Surrogate-model predictions

[ML-predicted HSE06] hexagonal germania, P_{Ge}-Mg_{Ge} associate (remark: shallow levels aren't counted): E(+2/+1) - E_VBM = 0.33 eV
[ML-estimated HSE06] wurtzite GaN [P63mc], C on Ga's site next to Hf on Ga's site: pairing energy (C_{Ga}• + Hf_{Ga}• + e⁻ ⇌ (C_{Ga}–Hf_{Ga})•, energy cost of separating the pair) = 0.55 eV
[estimated HSE06] monoclinic hafnia [P21/c], Li_{i}-Y_{Hf} associate (remark: shallow levels aren't counted): E(0/−1) - E_VBM = 5.58 eV
[ML-estimated HSE06] HZO [Pc], Y_{Zr}-Fe_{Hf} associate, alloy with ordered site occupancy (remark: shallow levels aren't counted): E(−2/−3) - E_VBM = 3.48 eV
[ML-predicted r²SCAN] bixbyite indium(III) oxide, migration of the Ta interstitial, q=+3: migration barrier = 1.77 eV
[ML-predicted HSE06] sapphire (aluminum oxide), F_{i}-Mo_{Al} associate: pairing energy (Fermi level at the valence band maximum, energy cost of separating the pair) = -0.71 eV
[ML-estimated HSE06] C-type yttria, Si_{Y}-Ga_{Y} associate: pairing energy (Ga_{Y}′ + Si_{Y}′ ⇌ (Ga_{Y}–Si_{Y})′′, energy cost of separating the pair) = 0.73 eV
[surrogate HSE06] carbon [Fd-3m], Pt_{C}-B_{C} associate (remark: shallow levels aren't counted): E_CBM - E(−1/−2) = 0.85 eV